Surrogate-model predictions

rhombohedral bismuth(01-12)/β-BeO2H2(001)
functional: ML-predicted r2SCAN+rVV10
remark: this method failed a lab check: work of separation
work of interfacial separation: 0.3 J/m^2

tetragonal niobium phosphide (103)/rhombohedral antimony(0001)
functional: ML-predicted r2SCAN+rVV10
work of interfacial separation: 0.9 J/m^2

F-43m InAs(100) on P-43n Ag3PO4(100)
functional: ML-predicted r2SCAN+rVV10
work of interfacial separation: 1.3 J/m^2

γ-Ni(110)/tetragonal Hf2Ge(211)
functional: ML-predicted r2SCAN+rVV10
work of interfacial separation: 3.9 J/m^2

Pb(001) on Ni2B(101) (CuAl2 structure)
functional: ML-predicted r2SCAN+rVV10
remark: this method has passed no lab check, and failed one on pairs that react
work of separation (WoS): 2.2 J/m^2

cubic LaCd(110)/tetragonal NbPd3(112)
functional: ML-predicted r2SCAN+rVV10
work of interfacial separation: 3 J/m^2

Fm-3m Pd(111) on P-31c Ti3O(0001)
functional: ML-predicted r2SCAN+rVV10
work of interfacial separation: 5.7 J/m^2

molybdenum dioxide (−101) (tugarinovite type) with a potassium(110) overlayer
functional: ML-predicted r2SCAN+rVV10
remark: this method has passed no lab check, and failed one on pairs that react
work of separation (WoS): 1.4 J/m^2

hexagonal close-packed osmium(10-10)/orthorhombic BaAu2P4(001)
functional: ML-predicted r2SCAN+rVV10
remark: this method failed a lab check: work of separation
work of interfacial separation: 3.4 J/m^2

cubic zirconium carbide (100)/rhombohedral LaCuO2(11-20)
functional: ML-predicted r2SCAN+rVV10
remark: this method failed a lab check: work of separation
work of interfacial separation: 1.3 J/m^2

cubic boron phosphide (111)B/tetragonal bismuth oxyselenide (112)
functional: ML-predicted r2SCAN+rVV10
work of interfacial separation: 1.6 J/m^2

antifluorite dirhodium phosphide (110)/CsCl-type PrMg(110)
functional: ML-predicted r2SCAN+rVV10
work of interfacial separation: 3.5 J/m^2

TiO2-terminated strontium titanate (001) (cubic perovskite type) with a cerium(001) overlayer
functional: ML-predicted r2SCAN+rVV10
remark: this method failed a lab check: a work of adhesion's change between two substrates
work of separation (WoS): 2.5 J/m^2

C49 zirconium disilicide (021)/hexagonal lanthanum fluoride selenide (0001)
functional: ML-predicted r2SCAN+rVV10
remark: this method failed a lab check: work of separation
work of interfacial separation: 0.8 J/m^2

monoclinic hafnium triselenide (001)/B1 lithium hydride (100)
functional: ML-predicted r2SCAN+rVV10
work of interfacial separation: 0.4 J/m^2

vanadium nitride (110) (rock salt type) with a ruthenium(0001) overlayer
functional: ML-predicted r2SCAN+rVV10
remark: this method has passed no lab check, and failed one on pairs that react
work of separation (WoS): 4.3 J/m^2